MgFe3Ge2O8 in R-3m
functional: ML-r2SCAN+U
bulk modulus K: 183 GPa

Ta15C13 in Ibam, No. 72
functional: ML-DFT-r2SCAN
bulk modulus K: 313 GPa

ErNiGe2 in Cmcm, No. 63
functional: ML-DFT-r2SCAN
bulk modulus K: 115 GPa

AgAl3Sb2Te2 in P-4m2, No. 115
functional: ML-DFT-r2SCAN
bulk modulus K: 51.6 GPa

K4CdSb2 in R-3m, No. 166
functional: ML-DFT-r2SCAN
bulk modulus K: 13.2 GPa

Cr3Sn2 in R-3m, No. 166
functional: ML-DFT-r2SCAN
bulk modulus K: 66 GPa

ScAg6Sb in P4/mmm, No. 123
functional: ML-DFT-r2SCAN
bulk modulus K: 93 GPa

RuHg7As8P8 in P1
functional: ML-r2SCAN+rVV10
bulk modulus K: 38.7 GPa

Ba5Zr3As12 in P-62m
functional: ML-DFT-r2SCAN
bulk modulus K: 51.6 GPa

ScRu in Pm-3m
functional: ML-DFT-PBEsol
bulk modulus K: 156 GPa

Ta3V4Si12Ir18Ru5 in R3, No. 146
functional: ML-DFT-r2SCAN
bulk modulus K: 270 GPa

La3RhIn5 in P-62m
functional: ML-DFT-r2SCAN
bulk modulus K: 65 GPa